A fitted model's guesses for known or invented materials (not simulated directly):

We ran ML-r²SCAN on ZnGa2S4 [I-42m] and found that its electronic permittivity is 5.50.
When CaLaFeTiO6 [No. 7] is calculated with ML-HSE, the electronic permittivity is 5.08.
We ran ML-r²SCAN and r²SCAN+rVV10 on FeInIrS5 [C2/m] and found that its electronic permittivity is 12.5.
We ran ML-r²SCAN on LiGaTi2O6 [No. 26] and found that its electronic permittivity by r2SCAN is 5.01.
We ran ML-r²SCAN and r²SCAN+rVV10 on Na4La3BiS8 [No. 166] and found that its electronic permittivity is 5.38.
When HgCu3O4 [No. 31] is calculated with ML-HSE, the electronic permittivity is 5.71.
When SrCaS2 [P21/c] is calculated with ML-HSE, the electronic permittivity is 4.32.
When MgAl2GeN4 [No. 121] is calculated with ML-HSE, the electronic permittivity is 4.36.
When LaHGeO3 [No. 225] is calculated with ML-r²SCAN, the electronic permittivity by r2SCAN is 4.70.
We ran ML-HSE on C24H16N2 [Cm] and found that its electronic permittivity is 3.23.
When Cs2GeS3 [C2/m] is calculated with ML-HSE, the electronic permittivity is 3.41.
When Ti3O3N2 [No. 63] is calculated with ML-HSE, the electronic permittivity is 6.86.